{"formula": "Sn on 4H-SiC(000-1)", "xc": "ML-r2SCAN", "γ_int [J/m2]": 1.61}
{"formula": "HfGe2/diamond (111) Schottky junction", "xc": "ML-r2SCAN", "γ_int [J/m2]": 2.63}
{"formula": "FeAl/4H-SiC (000-1) Schottky junction", "xc": "ML-r2SCAN", "γ_int [J/m2]": 1.70}
{"formula": "ScNi2Ga/c-BN (001) Schottky junction", "xc": "ML-r2SCAN", "γ_int [J/m2]": 3.18}
{"formula": "Hf2Cu/4H-SiC (000-1) Schottky junction", "xc": "ML-r2SCAN", "γ_int [J/m2]": 0.98}
{"formula": "PdGe/InGaAs2 (001) Schottky junction", "xc": "ML-r2SCAN", "γ_int [J/m2]": 0.78}
{"formula": "Y5Ge3 on F-terminated diamond(111)", "xc": "ML-r2SCAN", "γ_int [J/m2]": -5.29}
{"formula": "AuAl2/InGaP2 (001) Schottky junction", "xc": "ML-r2SCAN", "γ_int [J/m2]": 0.73}
{"formula": "Sr5Si3 on AlN(000-1)", "xc": "ML-r2SCAN", "γ_int [J/m2]": 1.53}
{"formula": "TiRu/InAlP2 (110) Schottky junction", "xc": "ML-r2SCAN", "γ_int [J/m2]": 0.86}
{"formula": "Sc3In on BP(001)", "xc": "ML-r2SCAN", "γ_int [J/m2]": -0.30}
{"formula": "YSi on diamond(001)", "xc": "ML-r2SCAN", "γ_int [J/m2]": 3.69}
{"formula": "VP/Cd2SeTe (110) Schottky junction", "xc": "ML-r2SCAN", "γ_int [J/m2]": 1.41}
{"formula": "TiIr3 on Si(110)", "xc": "ML-r2SCAN", "γ_int [J/m2]": -0.25}
{"formula": "Zr2Rh on InAs(001)", "xc": "ML-r2SCAN", "γ_int [J/m2]": -0.47}
{"formula": "PdGe/AlP (110) Schottky junction", "xc": "ML-r2SCAN", "γ_int [J/m2]": 0.98}